# Machine-learning estimates

When TlMgSbS₃ (space group P2₁/m) is calculated with ML-GW (G0W0@r2SCAN), the estimated band gap is 1.93 eV.

When NiAmAtO6 (space group P312) is calculated with ML-DFT-HSE06, the estimated band gap is 0.99 eV.

When Al₃RhO₆ (space group R3̄) is calculated with ML-DD-RSH-CAM with spin-orbit coupling, the estimated band gap is 5.78 eV.

When DyO(NO₃) (space group Aem2) is calculated with ML-DFT-HSE06 (remark: 4f levels left out), the estimated band gap is 4.66 eV.

When Sr₃Ce₂HfP₆ (space group C2/m) is calculated with ML-DFT-HSE06, the estimated band gap is 0.89 eV.

We ran ML-DD-r2SCANH with spin-orbit coupling on Y2O2(SnN2) (space group P-3m1) and found that its estimated band gap is 3.78 eV.

When LiTlCl4 (space group C2/c) is calculated with ML-DFT-HSE06, the estimated band gap is 3.34 eV.

We ran ML-PBE0 on Ag₈TaNb₇O₂₄ (space group R3) and found that its estimated band gap is 4.15 eV.

We ran ML-GW (G0W0@r2SCAN) on Ag₂Ga₂TeO₃ (space group C2) and found that its estimated band gap is 1.48 eV.

When Rb16Ag7InTi8Cl48 (space group P1) is calculated with ML-HSEsol, the estimated band gap is 2.15 eV.

When Hf₅CP₄ (space group R3̄m) is calculated with ML-DFT-HSE06, the estimated band gap is 0.00 eV.

We ran ML-DFT-HSE06 on RbNaPdBr₆ (space group P312) and found that its estimated band gap is 2.11 eV.

When Sr2CaGaO4F (space group Ima2) is calculated with ML-HSEsol, the estimated band gap is 5.26 eV.

We ran ML-DFT-HSE06 on C₉H₁₄N₂O₂ (space group P1̄) and found that its estimated band gap is 4.71 eV.

When Cs₂SnBr₄Cl₂ (space group C2/m) is calculated with ML-DFT-HSE06, the estimated band gap is 2.85 eV.

We ran ML-DD-r2SCANH with spin-orbit coupling on Y₂Cr₂GeO₈ (space group P6̄m2) and found that its estimated band gap is 4.43 eV.

We ran ML-DFT-HSE06 on BaAgO₂ (space group Pnma) and found that its estimated band gap is 0.72 eV.

When Rb3TcH8 (space group I-42m) is calculated with ML-DFT-HSE06, the estimated band gap is 3.48 eV.

When Li₄Ca₉Sn₂Sb₃Cl₂₁ (space group Pc) is calculated with ML-DFT-HSE06, the estimated band gap is 2.19 eV.

We ran ML-DFT-HSE06 on Li₂SnO₃ (space group C2/m) and found that its estimated band gap is 5.16 eV.

We ran ML-DFT-HSE06 on K₂Sr₂(O₂)₃ (space group P2₁/c) and found that its estimated band gap is 4.81 eV.

We ran ML-DFT-HSE06 on Al2Zr2O7 (space group Pm) and found that its estimated band gap is 5.30 eV.

When K2Pb2NpSe6 (space group C2/m) is calculated with ML-DFT-HSE06, the estimated band gap is 1.18 eV.

When PbMgMnCl₆ (space group P3̄1c) is calculated with ML-DFT-HSE06, the estimated band gap is 4.76 eV.